# Predictions of a model fitted to DFT for materials that may not exist (not calculations)

Calculations on Sr2CoB6O12 (R-3, #148) with ML-r²SCAN+U yield a longitudinal wave speed c_L of 6.04 km/s.
With ML-r²SCAN+rVV10, we obtain for Ca3ZnHg8S8O4 (P-1, #2) a longitudinal wave speed c_L of 3.15 km/s.
With ML-r²SCAN+U, we obtain for K2Fe(SO4)2 (P21/c, #14) a longitudinal wave speed c_L of 4.85 km/s.
Calculations on Ta2AlSn3 intermetallic (Amm2, #38) with ML-r²SCAN yield a longitudinal wave speed c_L of 4.76 km/s.
Calculations on YNbCo4 intermetallic (F-43m, #216) with ML-r²SCAN yield a longitudinal wave speed c_L of 5.26 km/s.
With ML-r²SCAN, we obtain for CaAg2GeF8 (P2/m) a longitudinal wave speed c_L of 3.47 km/s.
Calculations on C16H8Cl2N6MnO4 (P-1, #2) with ML-r²SCAN+rVV10 yield a longitudinal wave speed c_L of 3.88 km/s.
With ML-r²SCAN, we obtain for the nickel telluride Ni3Te4 (C2/m, #12) a longitudinal wave speed c_L of 3.89 km/s.